Crystal & Space group & Case & Theory & Remark & Result \\
\hline
SnO₂(110) covered by Mo(110) & - & - & ML-r2SCAN+rVV10 with HSE06 band edges & - & electron barrier height -0.38 eV \\
P63/mmc Zr(10-10) on R-3m RbErS2(0001) & - & - & ML-r2SCAN+rVV10 & this method failed a lab check & work per unit area to separate the interface into two free surfaces 0.24 J/m² \\
Ti2SnAsTe2 & P-4m2 & (001) surface & ML-RPBE & - & CO adsorption energy (RPBE) -0.18 eV \\
IrTe₂/ML WSe₂ & - & - & ML-r2SCAN+rVV10 with HSE06 band edges & this method failed a lab check & electron barrier height 1.24 eV \\